Estimates, from a fitted model

Columns: ML-estimated optical dielectric constant; ML-estimated Debye temperature Θ_D [kelvin]; ML-estimated volume per atom V₀ [Å³]; ML-estimated thermal conductivity [W/(m K)]; ML-estimated modulus of rigidity [GPa]
CsO3Ta, 3.85 264 17.42 3.24 40.2
Fe0.476Cr0.084In0.03Ga0.41N, 8.6 513 11.38 18.1 73
MnRb2O2, 3.21 229 20.3 1.50 15.3
FeCl, 4.08 215 19.20 3.18 14.2
PbS0.08Se0.92, 22.0 167 28.5 1.40 26.2
W2ScKO8, 3.43 290 15.44 2.86 25.4
PbBi2O4, 5.8 186 18.02 1.38 20.0
ClF5, 2.35 184 14.99 1.09 5.1